tetragonal AgCsO [I4/mmm], aluminum in an interstitial position; ML-DD-RSH-CAM (remark: further charges may be stable); transition level above valence band (+1/0): 3.4 eV
RhSb/AlGaN2(0001) contact; ML-r2SCAN with HSE06 band edges (remark: this method failed a lab check); electron barrier: 1.4 eV
hexagonal Cr2AlC(0001)/hexagonal TlInS2(0001) interface; ML-r2SCAN+rVV10 (remark: this method failed a lab check); work of separation: 1.4 J/m²
Pb(001)/NaTaO3(120) interface; ML-r2SCAN+rVV10 with HSE06 band edges; electron barrier: -0.1 eV
cubic ruthenium disulfide(100) surface [Pa-3]; ML-r2SCAN+rVV10; ionization potential: 5.2 eV
amorphous Ge89Ta11 oxide; ML-r2SCAN+rVV10 (remark: a learned potential made the glass); Young's modulus: 49 GPa
Mg0.09Si0.35Sb0.05Te0.51 glass; ML-r2SCAN+rVV10 (remark: a learned potential made the glass); density: 4.3 g/cm³
orthorhombic Hf3Mn7O20 [Cmmm], carbon-for-oxygen substitution; ML-r2SCAN with HSE06 band edges (remark: further charges may be stable); transition level above valence band (0/-1): 2.1 eV